Surrogate-model predictions

When I4/mcm Mo2B (001) grown on I4/mmm VNi3 (001) is calculated with surrogate r2SCAN+rVV10, the work of separation is 6.4 J/m².
We ran surrogate r2SCAN+rVV10 on P4_132 Nb3Al2C (100) grown on I4_1md TaAs (001) and found that its work of separation is 4.7 J/m².
We ran surrogate r2SCAN+rVV10 on P-6m2 WC (11-20) grown on Pm-3m LuMg (110) and found that its work of separation is 4.1 J/m².
We ran surrogate r2SCAN+rVV10 on Pca2_1 CoAsS (120) grown on C2/c ZnSiO3 (110) and found that its work of separation is 0.6 J/m².
When Pm-3m PrHg (110) grown on Pm-3m ScPt (110) is calculated with surrogate r2SCAN+rVV10, the work of separation is 2 J/m².
We ran surrogate r2SCAN+rVV10 on Pm-3m SrTl (110) grown on P4/nmm ZrSiS (001) and found that its work of separation is 1 J/m².
We ran surrogate r2SCAN+rVV10 on Pm-3m BaSnO3 (100) grown on Pnnm FeAs2 (101) and found that its work of separation is 2 J/m².
When P6_3/mmc Tc (0001) grown on Fm-3m PaN (111) is calculated with surrogate r2SCAN+rVV10, the work of separation is 4.7 J/m².
We ran surrogate r2SCAN+rVV10 on Pm-3m SrTl (111) grown on Pnnm RuP2 (010) (remark: this method failed a lab check: work of separation) and found that its work of separation is 1.8 J/m².
We ran surrogate r2SCAN+rVV10 on Fm-3m Th (100) grown on F-43m GaAs (100) (remark: this method failed a lab check: work of separation) and found that its work of separation is 2.9 J/m².
When Fm-3m ErSb (100) grown on P-4m2 CdZnTe2 (112) [zincblende (110)] is calculated with surrogate r2SCAN+rVV10 (remark: this method failed a lab check: work of separation), the work of separation is 0.5 J/m².
When Pm-3m VIr3(100) on I-4m2 KGa3(112) is calculated with surrogate r2SCAN+rVV10 (remark: this method failed a lab check: work of separation), the work of separation is 3.7 J/m².
We ran surrogate r2SCAN+rVV10 on W (110)/Ta3N5 (110) (pseudobrookite type) (remark: this method failed its lab check) and found that its work of separation is 2.8 J/m².
When P6_3/mmc Ti3Al (0001) grown on Pm-3n V3Ge (111) is calculated with surrogate r2SCAN+rVV10, the work of separation is 4 J/m².
When Cmcm HfTe5 (010) grown on P6_3mc PbI2 (0001) [4H polytype] is calculated with surrogate r2SCAN+rVV10 (remark: this method failed a lab check: work of separation), the work of separation is 0.2 J/m².
We ran surrogate r2SCAN+rVV10 on Pnnm Zr2Se (100) grown on Pnma GdAlO3 (100) (remark: this method failed a lab check: work of separation) and found that its work of separation is 1.3 J/m².
When P4/nmm LaCuOS (102) grown on I-42d ZnGeAs2 (110) is calculated with surrogate r2SCAN+rVV10, the work of separation is 1 J/m².
We ran surrogate r2SCAN+rVV10 on P6/mmm MgB2 (0001) grown on C2/m Pt3Si (10-1) and found that its work of separation is 3.2 J/m².
When Fm-3m ScB12 (111) grown on Fd-3m TiW (110) [bcc (110)] is calculated with surrogate r2SCAN+rVV10, the work of separation is 6.4 J/m².
We ran surrogate r2SCAN+rVV10 on Pbca ZnAs (010) grown on R-3m RbLaO2 (10-14) and found that its work of separation is 0.8 J/m².
We ran surrogate r2SCAN+rVV10 on Pnma MoGe2(001) on P42/mnm MgF2(100) (remark: this method failed a lab check: work of separation) and found that its work of separation is 0.4 J/m².
When P-6m2 NbN (10-10) grown on Amm2 BaTiO3 (010) is calculated with surrogate r2SCAN+rVV10 (remark: this method failed a lab check: work of separation), the work of separation is 1.1 J/m².
When Fm-3m Ir2P(110) on P63/mcm Zr5Ge3(10-10) is calculated with surrogate r2SCAN+rVV10, the work of separation is 4.5 J/m².
When I-43m Pd16S7 (110) grown on I-4 BPO4 (100) is calculated with surrogate r2SCAN+rVV10 (remark: this method failed a lab check: work of separation), the work of separation is 0.6 J/m².
We ran surrogate r2SCAN+rVV10 on Pm-3m TmAu (100) grown on R-3c LaCuO3 (01-12) and found that its work of separation is 6.4 J/m².
When I4/mcm Mo2B(001) on I4/mmm VNi3(101) is calculated with surrogate r2SCAN+rVV10, the work of separation is 5.3 J/m².
When Y (0001)/Li3PO4 (110) (lithiophosphate type) is calculated with surrogate r2SCAN+rVV10 (remark: this method failed a lab check: a work of adhesion's change between two substrates), the work of separation is 0.8 J/m².
When P6_3/mmc Re (10-11) grown on R-3c Zr3O (10-11) is calculated with surrogate r2SCAN+rVV10, the work of separation is 4.2 J/m².
We ran surrogate r2SCAN+rVV10 on F-43m InAs (110) grown on P4_2/mnm MgF2 (110) and found that its work of separation is 0.3 J/m².
We ran surrogate r2SCAN+rVV10 on P-6m2 WN(0001) on I41/amd YSi2(001) and found that its work of separation is 4.3 J/m².
When I4/mcm Mo5Si3 (101) grown on Pnma Sr2Sn (100) is calculated with surrogate r2SCAN+rVV10 (remark: this method failed a lab check: work of separation), the work of separation is 1.9 J/m².
When P63/mmc Ti2AlN(0001) on Fd-3m Pd13Te3(111) is calculated with surrogate r2SCAN+rVV10, the work of separation is 4.4 J/m².